a-Sb0.24Te0.05S0.71 | ML-r2SCAN with HSE06's shift (remark: a learned potential made the glass; this method failed a lab check) | predicted E_Tauc 1.59 eV
a-HfAlOxNy (Hf:Al = 62:38, O:N = 84:16) | ML-r2SCAN with HSE06's shift (remark: a learned potential made the glass; this method failed a lab check) | predicted E_Tauc 4.33 eV
a-Al0.43Si0.31Ca0.26O1.525 | ML-r2SCAN with HSE06's shift (remark: a learned potential made the glass; this method failed a lab check) | predicted E_Tauc 6.15 eV
amorphous Al5Se59Te36 | ML-r2SCAN with HSE06's shift (remark: a learned potential made the glass; this method failed a lab check) | predicted E_Tauc 0.81 eV